Estimated by a model fitted to DFT

With estimated r²SCAN+rVV10, we obtain for a rhombohedral RbDyS2 (0001)/orthorhombic CaSO4 (100) junction a work of separation of 0.26 J/m².

Calculations on a tetragonal InGaP2 (112) [zincblende (110)]/rhombohedral KYS2 (10-14) junction with estimated r²SCAN+rVV10 yield a work of separation of 0.6 J/m².

With estimated r²SCAN+rVV10, we obtain for a cubic Na (100)/tetragonal Zr2Si (211) junction a work of separation of 1.06 J/m².

Calculations on a cubic PbSe (100)/tetragonal CdZnTe2 (112) [zincblende (110)] junction with estimated r²SCAN+rVV10 yield a work of separation of 0.3 J/m².

Calculations on a cubic Mg3NF3 (100)/cubic CuI (100) junction with estimated r²SCAN+rVV10 yield a work of separation of 0.78 J/m².

Calculations on a cubic Ti3AlN (100)/cubic LiTl (100) junction with estimated r²SCAN+rVV10 yield a work of separation of 1.63 J/m².

With estimated r²SCAN+rVV10, we obtain for Fddd BaAu2P4(001) on Pnnm RuSb2(110) a work of separation of 1.28 J/m².

Calculations on a hexagonal Pt2Ge (10-10)/tetragonal SrTiN2 (001) junction with estimated r²SCAN+rVV10 (remark: this method failed a lab check: work of separation) yield a work of separation of 1.36 J/m².

Calculations on P41212 MgAs4(101) on P4/nmm SrTiN2(001) with estimated r²SCAN+rVV10 yield a work of separation of 0.82 J/m².

With estimated r²SCAN+rVV10, we obtain for P-3m1 Ti2O(10-10) on Imm2 SrSi6N8(100) (remark: this method failed a lab check: work of separation) a work of separation of 4.55 J/m².

With estimated r²SCAN+rVV10, we obtain for a rhombohedral NdAlO3 (0001)/cubic LaN (100) junction a work of separation of 0.98 J/m².

Calculations on Co (0001)/Sb2O3 (100) with estimated r²SCAN+rVV10 (remark: this method failed a lab check: a work of adhesion's change between two substrates) yield a work of separation of 0.67 J/m².